Surrogate-model predictions for materials that may not exist:

an ML model of a dielectric-dependent hybrid with spin–orbit coupling run on β-Sc0.75Lu0.5Ga0.75O3/β-Al0.75Ga1.25O3 on β-In0.25Ga1.75O3(−201) (remark: this method failed a lab check) finished: valence band offset (β-Sc0.75Lu0.5Ga0.75O3 relative to β-Al0.75Ga1.25O3) = 0.24 eV
an ML model of a dielectric-dependent hybrid with spin–orbit coupling run on PbTiO3/BaTi0.5Sn0.5O3, pseudomorphic on PbSnO3(001) (remark: this method failed a lab check) finished: valence band offset (PbTiO3 relative to BaSn0.5Ti0.5O3) = 1.27 eV
an ML model of a dielectric-dependent hybrid with spin–orbit coupling run on LaScO3/LaGa0.5In0.5O3 on NaTaO3(001) (remark: this method failed a lab check) finished: valence band offset (LaScO3 relative to LaGa0.5In0.5O3) = 0.08 eV
an ML model of a dielectric-dependent hybrid with spin–orbit coupling run on β-AlGaO3/β-Ga1.25Al0.75O3, pseudomorphic on β-Al1.25In0.25Ga0.5O3(−201) (remark: this method failed a lab check) finished: valence band offset (β-AlGaO3 relative to β-Al0.75Ga1.25O3) = -0.08 eV
an ML model of a dielectric-dependent hybrid with spin–orbit coupling run on Sr0.5Ba0.5HfO3/Pb0.5Ba0.5SnO3, pseudomorphic on PbSnO3(001) (remark: this method failed a lab check) finished: valence band offset (Ba0.5Sr0.5HfO3 relative to Ba0.5Pb0.5SnO3) = -0.40 eV
an ML model of a dielectric-dependent hybrid with spin–orbit coupling run on Ag0.5K0.5NbO3/PbGe0.25Ti0.75O3, pseudomorphic on CaTiO3(001) (remark: this method failed a lab check) finished: valence band offset (K0.5Ag0.5NbO3 relative to PbTi0.75Ge0.25O3) = -0.62 eV
an ML model of a dielectric-dependent hybrid with spin–orbit coupling run on β-Ga2O3/β-Ga0.5Al1.5O3, pseudomorphic on β-AlIn0.5Ga0.5O3(010) (remark: this method failed a lab check) finished: valence band offset (β-Ga2O3 relative to β-Al1.5Ga0.5O3) = 0.16 eV
an ML model of a dielectric-dependent hybrid with spin–orbit coupling run on β-Ga0.75Al1.25O3/β-Al1.25In0.25Ga0.5O3, pseudomorphic on β-AlIn0.25Ga0.75O3(001) (remark: this method failed a lab check) finished: valence band offset (β-Al1.25Ga0.75O3 relative to β-Al1.25In0.25Ga0.5O3) = 0.00 eV
an ML model of a dielectric-dependent hybrid with spin–orbit coupling run on KNbO3/Ba0.5Sr0.5Sn0.25Ti0.75O3 on Ba0.5Sr0.5Sn0.25Ge0.75O3(001) (remark: this method failed a lab check) finished: valence band offset (KNbO3 relative to Ba0.5Sr0.5Sn0.25Ti0.75O3) = 0.01 eV
an ML model of a dielectric-dependent hybrid with spin–orbit coupling run on SrGeO3/LaAl0.25Sc0.75O3 on LSAT(001) (remark: this method failed a lab check) finished: valence band offset (SrGeO3 relative to LaAl0.25Sc0.75O3) = -0.15 eV
an ML model of a dielectric-dependent hybrid with spin–orbit coupling run on β-Al0.25Ga1.75O3/β-Al0.75In0.5Ga0.75O3 on β-Al0.75Ga1.25O3(010) (remark: this method failed a lab check) finished: valence band offset (β-Al0.25Ga1.75O3 relative to β-Al0.75In0.5Ga0.75O3) = -0.07 eV
an ML model of a dielectric-dependent hybrid with spin–orbit coupling run on β-Al1.25In0.25Ga0.5O3/β-Ga0.5Al1.5O3, pseudomorphic on β-Ga2O3(010) (remark: this method failed a lab check) finished: valence band offset (β-Al1.25In0.25Ga0.5O3 relative to β-Al1.5Ga0.5O3) = -0.02 eV